ML-HSE06 + SOC gives Al0.875Ga0.125As0.8125P0.1875/GaAs on GaAs(001) (remark: this method failed a lab check) an electron barrier from the first layer into the second of -0.06 eV.
ML-HSE06 + SOC gives the interface of In0.0625Al0.125Ga0.8125As with InAlSb (In fraction 0.1875), (001) orientation, at the in-plane lattice constant of GaAs0.8125P0.1875 (remark: this method failed a lab check) an electron barrier from the first layer into the second of -0.15 eV.
ML-HSE06 + SOC gives the interface of In0.0625Al0.3125Ga0.625Sb with In0.75Al0.1875Ga0.0625As, (001) orientation, at the in-plane lattice constant of InP (remark: this method failed a lab check) an electron barrier from the first layer into the second of -0.83 eV.
ML-HSE06 + SOC predicts that In0.1875Ga0.8125As/GaAs0.75P0.25 on GaAs(001) (remark: this method failed a lab check) has an electron barrier from the first layer into the second of 0.33 eV.
ML-HSE06 + SOC predicts that the interface of GeSn (Sn fraction 0.125) with Zn0.375Mg0.625S0.5Se0.3125Te0.1875, (001) orientation, at the in-plane lattice constant of Si0.25Ge0.75 (remark: this method failed a lab check) has an electron barrier from the first layer into the second of 0.37 eV.
ML-HSE06 + SOC predicts that the interface of AlAsSb (Sb fraction 0.25) with GaAsSb (Sb fraction 0.25), (110) orientation, at the in-plane lattice constant of Ge (remark: this method failed a lab check) has an electron barrier from the first layer into the second of 0.16 eV.
ML-HSE06 + SOC gives the interface of InGaAs (In fraction 0.0625) with GaAsSb (Sb fraction 0.1875), (001) orientation, at the in-plane lattice constant of Al0.3125Ga0.6875As (remark: this method failed a lab check) an electron barrier from the first layer into the second of 0.08 eV.
ML-HSE06 + SOC gives the interface of AlAs with Al0.625Ga0.375As0.0625P0.9375, (001) orientation, at the in-plane lattice constant of GaP (remark: this method failed a lab check) an electron barrier from the first layer into the second of 0.13 eV.
ML-HSE06 + SOC gives In0.8125Al0.1875As/In0.6875Ga0.3125P on In0.625Al0.375As(001) (remark: this method failed a lab check) an electron barrier from the first layer into the second of 0.27 eV.
ML-HSE06 + SOC gives the interface of AlAs with SiGe (Ge fraction 0.65625), (001) orientation, at the in-plane lattice constant of GaAs (remark: this method failed a lab check) an electron barrier from the first layer into the second of -0.06 eV.
ML-HSE06 + SOC predicts that the interface of GaSb with In0.875Al0.125As0.5Sb0.5, (001) orientation, at the in-plane lattice constant of GaAs (remark: this method failed a lab check) has an electron barrier from the first layer into the second of -0.49 eV.
ML-HSE06 + SOC gives In0.0625Al0.9375Sb/Al0.375Ga0.625Sb on InAs(110) (remark: this method failed a lab check) an electron barrier from the first layer into the second of -0.07 eV.
ML-HSE06 + SOC predicts that the interface of GaAs with AlSb, (001) orientation, at the in-plane lattice constant of AlAs (remark: this method failed a lab check) has an electron barrier from the first layer into the second of 0.05 eV.
ML-HSE06 + SOC gives In0.75Al0.25As0.875Sb0.125/GaSb on GaSb(001) (remark: this method failed a lab check) an electron barrier from the first layer into the second of 0.59 eV.
ML-HSE06 + SOC predicts that the interface of SiGe (Ge fraction 0.0625) with AlGaP (Al fraction 0.625), (110) orientation, at the in-plane lattice constant of Si (remark: this method failed a lab check) has an electron barrier from the first layer into the second of 0.20 eV.
ML-HSE06 + SOC gives the interface of SiGe (Ge fraction 0.28125) with Ge, (001) orientation, at the in-plane lattice constant of Si0.75Ge0.25 (remark: this method failed a lab check) an electron barrier from the first layer into the second of 0.33 eV.